These calculated values have been blurred a little, so none is exact

When As on Ge's site next to Ga on Ge's site in diamond-cubic Ge in Fd-3m is calculated with approximate HSE06 hybrid DFT, the pair binding energy (Fermi energy at the conduction band edge, isolated defects minus complex) is 0.39 eV.